formula & symmetry & case & theory & remark & result \\
\hline
CsCuAu2S2 & C2/m & - & ML-r2SCAN+rVV10 & - & electron band mass 0.41 m0 \\
fcc platinum & - & dilute Mg dopant & ML-DFT (r2SCAN) & - & enthalpy of solution from the pure element -2.61 eV \\
LiNaSi12H12 & P1 & - & ML-DFT (r2SCAN) & - & electron band mass 0.64 m0 \\
Ni3CuZn4 & Pmm2 & - & ML-DFT (r2SCAN) & - & bulk modulus B0 155 GPa \\
CaF2(110)/Na2HgO2(110) heterojunction & - & - & ML-r2SCAN+rVV10 with HSE06 band edges & - & valence band step from Na2HgO2 to CaF2 -3.33 eV \\
CaWF5 & P2_1/c & (100)-oriented surface, from the bulk band edges & ML-r2SCAN+U & - & VBM depth below vacuum 5.57 eV \\
Pt3Ag & Pm-3m & (110)-oriented surface & ML-DFT (r2SCAN) & - & γ_surf 1.69 J/m2 \\
Mg3CdS4 & I-42m & Cr on the Mg site (Cr(Mg)) & ML-hybrid DFT (HSE06) & further charges may be stable & (0/+) donor level above the valence band 1.34 eV \\
Cs3Ca2US6 & C2/m & - & ML-r2SCAN+rVV10 & - & electron band mass 5.6 m0 \\
β-Al1.25In0.25Ga0.5O3/β-(Al0.75Ga0.25)2O3 interface grown on β-Ga2O3(001) & - & - & an ML model of a dielectric-dependent hybrid + SOC & this method failed a lab check & valence band step from β-Al1.5Ga0.5O3 to β-Al1.25In0.25Ga0.5O3 0.07 eV \\
GaSb/InAsP (37.5% P) interface grown on InAs(110) & - & - & ML-HSE06 + SOC & this method failed a lab check & conduction band step from GaSb to InAs0.625P0.375 -0.84 eV \\
C19H20O4 & P4/mbm & - & ML-r2SCAN+rVV10 & - & predicted energy gap 3.20 eV \\
K2Cd2(TeO4)3 & P2_13 & (100)-oriented surface & ML-DFT (r2SCAN) & - & γ_surf 0.80 J/m2 \\
MoN-ended MoN(11−20) with an AgMg(110) overlayer & - & - & ML-r2SCAN+rVV10 & this method failed a lab check & interfacial cleavage energy 2.31 J/m2 \\
nickel & Pm-3n & dilute Ir dopant & ML-DFT (r2SCAN) & - & enthalpy of solution from the pure element 0.08 eV \\
Si7O4N2 & P21 & - & ML-DFT (r2SCAN) & - & optical dielectric constant 4.97 \\